Machine-learning estimates, not calculations

zinc-blende GaAs (space group F-43m), Si_As substitutional defect and substitutional Y on the Ga site on neighbouring sites / ML-HSE06 / binding energy (positive if they attract) (Si_As(-1) + Y_Ga(0) + h⁺ → Si_As–Y_Ga(0)): 0.13 eV
anatase TiO2, nearest-neighbor pair of Ca replacing a Ti atom and a C_O substitution / ML-HSE06 (remark: shallow levels aren't counted) / 0/-1 charge-state transition energy above the VBM: 3.38 eV
h-BN, nearest-neighbour configuration of the Br-on-N substitution and an empty N lattice site / ML-HSE06 (remark: shallow levels aren't counted) / E_C − ε(0/-1): 1.02 eV
4H-SiC, N atom at an interstitial site beside Sb substituting for Si / ML-HSE06 (remark: shallow levels aren't counted) / transition level above valence band (+1/0): 1.31 eV